Machine-learning estimates, not calculations

ML-estimated HSE06 gives Ca on Si's site next to In on Si's site in 4H-SiC (P63mc) a stabilization energy of the pair in Ca_Si(+1) + In_Si(0) → Ca_Si–In_Si(+1) of 0.22 eV.
surrogate HSE06 gives W on Hf's site next to interstitial Li in monoclinic HfO2 a binding energy (Fermi level at mid-gap) of -0.05 eV.